Properties predicted by machine learning for materials that may not exist.

## Ti6Ge5 in Ibam
ML-r2SCAN meta-GGA results
intrinsic resistivity at 300 K: 173 uOhm cm

## Sr4Cu in C2/m
ML-r2SCAN meta-GGA results
intrinsic resistivity at 300 K: 32 uOhm cm

## CuCo2Se3 in C2/m
ML-r2SCAN meta-GGA results
intrinsic resistivity at 300 K: 74 uOhm cm

## Tb2RhCo3 in R-3m
ML-r2SCAN meta-GGA results
intrinsic resistivity at 300 K: 37 uOhm cm

## Y2GaAl5 in Amm2
ML-PBEsol + SOC results
intrinsic resistivity at 300 K: 18 uOhm cm

## Ru4ThLi5 in I4/m
ML-r2SCAN meta-GGA results
intrinsic resistivity at 300 K: 36 uOhm cm

## Sm3Ge2Si2 in Immm
ML-r2SCAN meta-GGA results
intrinsic resistivity at 300 K: 41 uOhm cm

## MgRhZn2 in P4/mmm
ML-r2SCAN meta-GGA results
intrinsic resistivity at 300 K: 8 uOhm cm

## Ca4Zn9Cu4Pt in Fmm2
ML-r2SCAN meta-GGA results
intrinsic resistivity at 300 K: 23 uOhm cm

## Ba2IrCu in R3m
ML-r2SCAN meta-GGA results
intrinsic resistivity at 300 K: 28 uOhm cm

## ThTaGe2 in Pnma
ML-r2SCAN meta-GGA results
intrinsic resistivity at 300 K: 67 uOhm cm

## LaMg5ZrAg in Cmmm
ML-r2SCAN meta-GGA results
intrinsic resistivity at 300 K: 47 uOhm cm

## GeCo7 in I4/mmm
ML-GGA-PBEsol results
intrinsic resistivity at 300 K: 11 uOhm cm

## HfGaAs in P-62m
ML-PBEsol + SOC results
intrinsic resistivity at 300 K: 51 uOhm cm

## GdCuSb2 in P4/nmm
ML-GGA-PBEsol results
intrinsic resistivity at 300 K: 24 uOhm cm

## LaBe13 in Fm-3c
ML-GGA-PBEsol results
intrinsic resistivity at 300 K: 14 uOhm cm